# Learned estimates of DFT results for materials that may not exist

ML-r2SCAN+rVV10 with HSE06 band edges run on AgAlSe2 (silver aluminium selenide) (space group I-42d), selenium monovacancy (V_Se), in the growth that favours it most (remark: further charges may be stable) finished: formation energy with Fermi level in mid gap = 2.2 eV
ML-r2SCAN+rVV10 with HSE06 band edges run on Sr3As4 (space group Fdd2), Ge on As's site, in the growth that favours it most (remark: further charges may be stable) finished: formation energy with Fermi level in mid gap = 1.0 eV
an ML model of the study of a defect (r2SCAN+rVV10, against HSE06's band edges) run on CdZn2Mg2S5 (space group C2), sulfur-site nitrogen (N_S) (remark: further charges may be stable) finished: defect's formation energy in mid-gap, under the growth that favours it = 2.2 eV
ML-r2SCAN with HSE06 band edges run on Zn3(AlO3)2 (space group Pnnm), zinc-site lithium (Li_Zn), in the growth that favours it most (remark: further charges may be stable) finished: formation energy with Fermi level in mid gap = 0.3 eV
ML-r2SCAN with HSE06 band edges run on CaZrO3 (calcium zirconate) (space group Pnma), calcium-site magnesium (Mg_Ca), in the growth that favours it most (remark: further charges may be stable) finished: formation energy with Fermi level in mid gap = 0.7 eV
ML-r2SCAN+rVV10 with HSE06 band edges run on CaSr2As2 (space group P-3m1), silicon interstitial defect (Si_i), in the growth that favours it most (remark: further charges may be stable) finished: formation energy with Fermi level in mid gap = 2.1 eV
ML-r2SCAN+rVV10 with HSE06 band edges run on InGaP2 (space group R3m), indium monovacancy (V_In), in the growth that favours it most (remark: further charges may be stable) finished: formation energy with Fermi level in mid gap = 2.5 eV
ML-r2SCAN with HSE06 band edges run on Si4Te5Se3 (space group I-4c2), N on Se's site, in the growth that favours it most (remark: further charges may be stable) finished: formation energy with Fermi level in mid gap = 2.5 eV
an ML model of the study of a defect (r2SCAN, against HSE06's band edges) run on Y2SiO5 (space group C2/c), N on O's site (remark: further charges may be stable) finished: defect's formation energy in mid-gap, under the growth that favours it = 1.6 eV
an ML model of the study of a defect (r2SCAN, against HSE06's band edges, with one trapped carrier's self-interaction removed) run on RaTiO3 (space group Amm2), oxygen monovacancy (V_O) (remark: further charges may be stable) finished: defect's formation energy in mid-gap, under the growth that favours it = -2.4 eV
ML-r2SCAN with HSE06 band edges run on warwickite-type MgGaO(BO3), gallium monovacancy (V_Ga), in the growth that favours it most (remark: further charges may be stable) finished: formation energy with Fermi level in mid gap = 3.7 eV
ML-r2SCAN with HSE06 band edges run on Cs2Pt3Se4 (space group Fmmm), selenium monovacancy (V_Se), in the growth that favours it most (remark: further charges may be stable) finished: formation energy with Fermi level in mid gap = 1.5 eV